{"formula": "Nb3Au2 on a diamond(100) substrate", "xc": "ML-r2SCAN meta-GGA", "interface energy [J/m2]": 3.6}
{"formula": "tetragonal Hf2 Ni1 Si2 Zn1", "sg": "I4mm", "case": "neutral Si vacancy, μ_Si at the Si-rich limit", "xc": "ML-r2SCAN meta-GGA", "defect formation enthalpy ΔH_f [eV]": 2.3}
{"formula": "non-crystalline AlYSiTaOx (Al:Y:Si:Ta = 36:29:24:11)", "xc": "ML-r2SCAN meta-GGA", "remark": "a learned potential made the glass", "formation energy per atom [eV per atom]": -3.3}
{"formula": "junction between Al0.125Ga0.875As0.8125Sb0.1875 and In0.25Al0.75As0.875P0.125, coherently strained to (001)-oriented In0.25Al0.75As", "xc": "ML-HSE06 with spin–orbit coupling", "remark": "this method failed a lab check", "hole barrier from Al0.125Ga0.875As0.8125Sb0.1875 into In0.25Al0.75As0.875P0.125 [eV]": 0.6}